ML estimates.

a-Ge38Si18S44 was studied in ML-r2SCAN+D3 (remark: a learned potential made the glass), where its energy of formation (E_form) equals -0.2 eV atom⁻¹. Within ML-r2SCAN, a-Si0.49Y0.4Ta0.11O1.067N0.525 (remark: a learned potential made the glass) is found to have an energy of formation (E_form) of -2.6 eV atom⁻¹. Within ML-r2SCAN+D3, a-Ge26Si12Se62 (remark: a learned potential made the glass) is found to have an energy of formation (E_form) of -0.2 eV atom⁻¹. Within ML-r2SCAN, a-(Al2O3)0.554(SiO2)0.347(La2O3)0.099 (remark: a learned potential made the glass) is found to have an energy of formation (E_form) of -3.2 eV atom⁻¹. Within ML-r2SCAN+D3, a-As43Sb10Se47 (remark: a learned potential made the glass) is found to have an energy of formation (E_form) of 0.0 eV atom⁻¹. Within ML-r2SCAN, a-(Ta2O5)0.358(Y2O3)0.308(SiO2)0.333 (remark: a learned potential made the glass) is found to have an energy of formation (E_form) of -3.3 eV atom⁻¹. Within ML-r2SCAN, a-Ta0.58Y0.42O1.539N0.361 (remark: a learned potential made the glass) is found to have an energy of formation (E_form) of -2.8 eV atom⁻¹. Within ML-r2SCAN, amorphous As67Mg33 oxynitride with 25% N (remark: a learned potential made the glass) is found to have an energy of formation (E_form) of -1.8 eV atom⁻¹. Within ML-r2SCAN, a-La0.59Si0.36Ta0.05O0.865N0.577 (remark: a learned potential made the glass) is found to have an energy of formation (E_form) of -2.6 eV atom⁻¹. a-Ga18Si19As8Se55 was studied in ML-r2SCAN+D3 (remark: a learned potential made the glass), where its energy of formation (E_form) equals -0.4 eV atom⁻¹. a-(SiO2)0.76(MgO)0.19(TiO2)0.05 was studied in ML-r2SCAN (remark: a learned potential made the glass), where its energy of formation (E_form) equals -2.9 eV atom⁻¹. Within ML-r2SCAN+D3, amorphous As39Si27Te34 (remark: a learned potential made the glass) is found to have an energy of formation (E_form) of 0.1 eV atom⁻¹. Within ML-r2SCAN, a-Si0.82Ta0.11Sc0.07O1.23N0.527 (remark: a learned potential made the glass) is found to have an energy of formation (E_form) of -2.3 eV atom⁻¹. a-La0.45Si0.3Ta0.25O0.97N0.62 was studied in ML-r2SCAN (remark: a learned potential made the glass), where its energy of formation (E_form) equals -2.5 eV atom⁻¹. a-Si0.83Ti0.17O1.687N0.209 was studied in ML-r2SCAN (remark: a learned potential made the glass), where its energy of formation (E_form) equals -2.7 eV atom⁻¹. Within ML-r2SCAN+D3, amorphous Te14As8Se78 (remark: a learned potential made the glass) is found to have an energy of formation (E_form) of 0.1 eV atom⁻¹. a-Se36S64 was studied in ML-r2SCAN+D3 (remark: a learned potential made the glass), where its energy of formation (E_form) equals 0.1 eV atom⁻¹. a-(SiO2)0.925(Y2O3)0.075 was studied in ML-r2SCAN (remark: a learned potential made the glass), where its energy of formation (E_form) equals -3.0 eV atom⁻¹. a-As57Te8Se35 was studied in ML-r2SCAN+D3 (remark: a learned potential made the glass), where its energy of formation (E_form) equals 0.1 eV atom⁻¹. Within ML-r2SCAN+D3, amorphous Si48Te52 (remark: a learned potential made the glass) is found to have an energy of formation (E_form) of 0.0 eV atom⁻¹. Within ML-r2SCAN, a-(SiO2)0.667(Y2O3)0.18(Ta2O5)0.153 (remark: a learned potential made the glass) is found to have an energy of formation (E_form) of -3.2 eV atom⁻¹. a-Si0.75Ta0.14Al0.11O1.159N0.571 was studied in ML-r2SCAN (remark: a learned potential made the glass), where its energy of formation (E_form) equals -2.2 eV atom⁻¹. a-La0.7Si0.3O1.023N0.418 was studied in ML-r2SCAN (remark: a learned potential made the glass), where its energy of formation (E_form) equals -2.8 eV atom⁻¹. amorphous Ge37Se46Te17 was studied in ML-r2SCAN+D3 (remark: a learned potential made the glass), where its energy of formation (E_form) equals -0.1 eV atom⁻¹. Within ML-r2SCAN, a-La₀.₅₄Si₀.₄₆O₁.₇₃ (remark: a learned potential made the glass) is found to have an energy of formation (E_form) of -3.4 eV atom⁻¹. Within ML-r2SCAN+D3, a-Ge48Te15Se37 (remark: a learned potential made the glass) is found to have an energy of formation (E_form) of -0.1 eV atom⁻¹. Within ML-r2SCAN, amorphous Si80Zr20 oxide (remark: a learned potential made the glass) is found to have an energy of formation (E_form) of -3.0 eV atom⁻¹. amorphous Sc71S29 oxynitride with 20% N was studied in ML-r2SCAN (remark: a learned potential made the glass), where its energy of formation (E_form) equals -2.8 eV atom⁻¹. amorphous Sc48Ti37Si15 oxide was studied in ML-r2SCAN (remark: a learned potential made the glass), where its energy of formation (E_form) equals -3.2 eV atom⁻¹. a-Ga10Ge33Si14Te37Se6 was studied in ML-r2SCAN+D3 (remark: a learned potential made the glass), where its energy of formation (E_form) equals 0.0 eV atom⁻¹. amorphous Si32Ga12As6S22Te28 was studied in ML-r2SCAN+D3 (remark: a learned potential made the glass), where its energy of formation (E_form) equals -0.2 eV atom⁻¹. a-Sb50Te6Se44 was studied in ML-r2SCAN+D3 (remark: a learned potential made the glass), where its energy of formation (E_form) equals -0.1 eV atom⁻¹.